Estimated by a model fitted to DFT

| formula | theory | remark | ideal work of separation [J m⁻²] |
|---|---|---|---|
| Fd-3m LuIr2(111) on Fd-3m Si(100) | surrogate r2SCAN+rVV10 | this method failed a lab check: work of separation | 3.81 |
| MgS (100) deposited on MgTe (11-20) | surrogate r2SCAN+rVV10 | - | 0.29 |
| P-3m1 Ge2As2Te5(0001) on I41/amd TbPO4(100) | surrogate r2SCAN+rVV10 | - | 0.3 |
| Pd$_3$B (001) deposited on BaSiN$_2$ (010) | surrogate r2SCAN+rVV10 | this method failed a lab check: work of separation | 1.05 |
| LiGa (111) deposited on ZrW$_2$ (110) | surrogate r2SCAN+rVV10 | - | 2.84 |
| CuZn(110) on YF3(111) (β-YF3 structure) | surrogate r2SCAN+rVV10 | this method failed a lab check: a work of adhesion's change between two substrates | 0.46 |
| Im-3m V(111) on R-3m PdCoO2(0001) | surrogate r2SCAN+rVV10 | - | 5.44 |
| Pnma PdSi(101) on Pm-3m MgPd(100) | surrogate r2SCAN+rVV10 | - | 3.03 |
| CuGaSe$_2$ (101) deposited on rhombohedral CuAlO$_2$ (01-12) | surrogate r2SCAN+rVV10 | - | 0.76 |
| Cmcm ZrGe2(010) on I4/mmm BaO2(001) | surrogate r2SCAN+rVV10 | this method failed a lab check: work of separation | 4.12 |
| LaNi$_2$ (111) deposited on HoHg (111) | surrogate r2SCAN+rVV10 | - | 2.78 |
| SmRh (110) deposited on BiOF (001) | surrogate r2SCAN+rVV10 | this method failed a lab check: work of separation | 1.4 |
| ScAl$_3$ (111) deposited on Ti$_3$AlC (111) | surrogate r2SCAN+rVV10 | - | 3.94 |
| I-42d ZnSiAs2(110) on Pa-3 SrN2O6(110) | surrogate r2SCAN+rVV10 | - | 0.32 |
| Bi (0001) deposited on NdHg (100) | surrogate r2SCAN+rVV10 | - | 1.7 |
| Au (111) deposited on ThCu$_2$P$_2$ (0001) | surrogate r2SCAN+rVV10 | this method failed a lab check: work of separation | 1.6 |
| Sn (110) deposited on Co$_2$FeGa (100) | surrogate r2SCAN+rVV10 | - | 2.85 |
| C2/m Al2O3(100) on I-42d CdGeAs2(100) | surrogate r2SCAN+rVV10 | - | 0.28 |
| MnPt (001) deposited on LaCd (111) | surrogate r2SCAN+rVV10 | - | 2.67 |
| TiGa$_3$ (112) deposited on Mo$_2$B (101) | surrogate r2SCAN+rVV10 | - | 3.8 |
| Hf$_3$Te$_2$ (001) deposited on FeCo (110) | surrogate r2SCAN+rVV10 | - | 1.04 |
| Ti$_3$Se$_4$ (10-10) deposited on ZrTe$_2$ (0001) | surrogate r2SCAN+rVV10 | - | 0.89 |
| IrGe (101) deposited on Ga$_2$Te$_5$ (100) | surrogate r2SCAN+rVV10 | this method failed a lab check: work of separation | 1.06 |
| P6/mmm SrPd5(11-21) on I4/mcm Hf2Ge(112) | surrogate r2SCAN+rVV10 | - | 4.18 |
| Pm-3m BaNbO3(100) on P41212 TeO2(101) | surrogate r2SCAN+rVV10 | this method failed a lab check: work of separation | 1.83 |
| Pd$_5$B$_2$ (201) deposited on CaAg (010) | surrogate r2SCAN+rVV10 | - | 2.5 |
| Pbam Ti9Se2(100) on Pnma TlF3(101) | surrogate r2SCAN+rVV10 | this method failed a lab check: work of separation | 7.46 |
| InI (010) deposited on PbS (100) | surrogate r2SCAN+rVV10 | - | 0.38 |
| R-3m PtCoO2(01-12) on P21/c MoO2(010) | surrogate r2SCAN+rVV10 | - | 0.99 |
| ZrB$_{12}$ (100) deposited on Ta$_3$Al$_2$C (100) | surrogate r2SCAN+rVV10 | - | 4.96 |
| Fm-3m VH2(110) on P6/mmm YCu5(10-10) | surrogate r2SCAN+rVV10 | - | 2.56 |
| P6/mmm ZrB2(10-11) on I41/amd Sn(100) | surrogate r2SCAN+rVV10 | - | 1.97 |